TiCu2Al/ZnO(000-1) by ML-r2SCAN with HSE06 band edges (remark: this method failed a lab check) -> φBn 0.21 eV
V4As3/Ge(111) by ML-r2SCAN with HSE06 band edges (remark: this method failed a lab check) -> φBn 0.65 eV
PtZn/CdSe(10-10) by ML-r2SCAN with HSE06 band edges (remark: this method failed a lab check) -> φBn 0.00 eV
Ta5Sb4 on AlN(10-10) by ML-r2SCAN with HSE06 band edges (remark: this method failed a lab check) -> φBn 2.59 eV